Surrogate-model predictions

When CaCN₂ (01-12)/LiCl (100) is calculated with ML-predicted r2SCAN+rVV10, the work of separation is 0.63 J/m².
When IrO₂ (101)/SrMnO₃ (111) is calculated with ML-predicted r2SCAN+rVV10 (remark: this method failed a lab check: work of separation), the work of separation is 2.3 J/m².
When Bi (0001)/MgAu (110) is calculated with ML-predicted r2SCAN+rVV10, the work of separation is 0.83 J/m².
When PdHg (111)/SrTe (100) is calculated with ML-predicted r2SCAN+rVV10 (remark: this method failed a lab check: work of separation), the work of separation is 1.1 J/m².
When Pm (0001)/ZrMo₂ (111) is calculated with ML-predicted r2SCAN+rVV10, the work of separation is 3.43 J/m².
We ran ML-predicted r2SCAN+rVV10 on Ir (110)/UO₃ (100) (remark: this method failed a lab check: work of separation) and found that its work of separation is 1.41 J/m².
We ran ML-predicted r2SCAN+rVV10 on Fd-3m LiGa(100) on Pnnm PtGe2(010) and found that its work of separation is 1.82 J/m².
We ran ML-predicted r2SCAN+rVV10 on TiAl (101) in contact with trigonal boria-structured B₂O₃ (01−11) (remark: this method failed a lab check: a work of adhesion's change between two substrates) and found that its work of separation is 0.62 J/m².
We ran ML-predicted r2SCAN+rVV10 on P213 RhSi(111) on Cmcm InVO4(010) (remark: this method failed a lab check: work of separation) and found that its work of separation is 1.61 J/m².
When tetragonal ZrO₂ (001)/BaZrN₂ (001) is calculated with ML-predicted r2SCAN+rVV10, the work of separation is 0.7 J/m².
We ran ML-predicted r2SCAN+rVV10 on Ti₂GaC (0001)/Ac₂O₃ (01-11) (remark: this method failed a lab check: work of separation) and found that its work of separation is 1.7 J/m².
When CoAl (110)/LaScO₃ (001) is calculated with ML-predicted r2SCAN+rVV10 (remark: this method failed a lab check: work of separation), the work of separation is 1.65 J/m².
We ran ML-predicted r2SCAN+rVV10 on Fe₂O₃ (0001)/TlBiTe₂ (0001) and found that its work of separation is 0.66 J/m².
We ran ML-predicted r2SCAN+rVV10 on LaZn (110)/LiC (101) (remark: this method failed a lab check: work of separation) and found that its work of separation is 1.11 J/m².
We ran ML-predicted r2SCAN+rVV10 on Pr₂O₂Te (101)/RbErS₂ (0001) and found that its work of separation is 0.9 J/m².
We ran ML-predicted r2SCAN+rVV10 on P4/mmm TiAlN2(110) [rock salt (100)] on Fm-3m SrTe(100) (remark: this method failed a lab check: work of separation) and found that its work of separation is 0.48 J/m².
We ran ML-predicted r2SCAN+rVV10 on CuBSe₂ (101)/Cu₂ZnSnS₄ (100) and found that its work of separation is 1.11 J/m².
When ZrGe₂ (010)/hexagonal La (0001) is calculated with ML-predicted r2SCAN+rVV10, the work of separation is 3.09 J/m².
We ran ML-predicted r2SCAN+rVV10 on Cu₂S (100)/InGaP₂ (100) [zincblende (110)] and found that its work of separation is 0.75 J/m².
When Pt₃Si (10-1)/TaN (10-11) [P-62m] is calculated with ML-predicted r2SCAN+rVV10, the work of separation is 3.07 J/m².
When TiGe₂ (010)/RbNdSe₂ (0001) is calculated with ML-predicted r2SCAN+rVV10 (remark: this method failed a lab check: work of separation), the work of separation is 0.35 J/m².
We ran ML-predicted r2SCAN+rVV10 on Ir (110)/NaMgF₃ (001) (remark: this method failed a lab check: work of separation) and found that its work of separation is 0.9 J/m².
We ran ML-predicted r2SCAN+rVV10 on BaZnF₄ (010)/tetragonal BaTiO₃ (110) and found that its work of separation is 0.99 J/m².
When Pr₂O₂Te (101)/SrGd₂O₄ (100) is calculated with ML-predicted r2SCAN+rVV10, the work of separation is 1.07 J/m².
We ran ML-predicted r2SCAN+rVV10 on Fm-3m TbTe(100) on F-43m ThNiSn(100) (remark: this method failed a lab check: work of separation) and found that its work of separation is 1.25 J/m².
We ran ML-predicted r2SCAN+rVV10 on Pm-3m KZnF3(110) on P63/mmc LaSeF(10-12) and found that its work of separation is 1.09 J/m².
We ran ML-predicted r2SCAN+rVV10 on SrCl₂ (111)/FeP₂ (010) and found that its work of separation is 0.29 J/m².
When IrGe (001)/Ti₃Ge (101) is calculated with ML-predicted r2SCAN+rVV10, the work of separation is 3.93 J/m².
We ran ML-predicted r2SCAN+rVV10 on MgAu (110)/BaCu₂Se₂ (100) (remark: this method failed a lab check: work of separation) and found that its work of separation is 1.52 J/m².
When Pm-3m YZn(110) on F-43m ScAuSn(110) is calculated with ML-predicted r2SCAN+rVV10 (remark: this method failed a lab check: work of separation), the work of separation is 2.53 J/m².
When Imma Zn2SnO4(001) [spinel (100)] on Ima2 Sr2In2O5(100) is calculated with ML-predicted r2SCAN+rVV10, the work of separation is 2.63 J/m².
When Fm-3m Co2FeAl(111) on Immm Rb2PtS2(011) is calculated with ML-predicted r2SCAN+rVV10 (remark: this method failed a lab check: work of separation), the work of separation is 1.16 J/m².